Approximate values: calculated results with some random noise added.

As for C for Ge in plane 3 (site 3, with 2 Ge and 2 Si as neighbours) at a contact of amorphous Ti0.50(Si,Ge)0.50 on Si0.5Ge0.5, sample 1, the change in electron Schottky barrier height with approximate HSE06 + SOC comes out at 0.15 eV.
When the (C_{O}–Si_{Al}) defect complex in α-Al2O3 (R-3c) is treated with approximate PBE0, the binding energy ((C_{O}–Si_{Al}) (q = -1) formed from C_{O} (q = -2) + Si_{Al} (q = +1), isolated defects minus complex) is about 1.8 eV.
With the approximate hybrid DFT (HSE06) functional, the binding energy (neutral defects, isolated defects minus complex) for C on O's site next to N on O's site in alpha-quartz SiO2 (P3221) works out to 2.4 eV.
The approximate DFT (r2SCAN) number for the trap level Et − Ev (7+/5+) of the (C_{O}–N_{O}) defect complex in monoclinic HfO2 (P2_1/c) (remark: C_O–N_O(+7) may not be converged; the host may rearrange around C_O–N_O(+5); a level of C_O–N_O may be missing) is about -0.81 eV.
If you need the intergranular segregation free energy for Ni alloyed with K (T = 750 K), approximate DFT (r2SCAN) gives about -2.1 eV.
For diffusion of Pt-site Zr via Pt vacancies in fcc Pt, the approximate DFT (r2SCAN) dopant–vacancy binding energy (positive for a bound pair) is -0.05 eV.
For CdGeAs2(110) on hexagonal MoS2(0001), we find the approximate r²SCAN+rVV10 with HSE06 band edges band offset VBM(CdGeAs2) − VBM(MoS2) to be 0.6 eV.
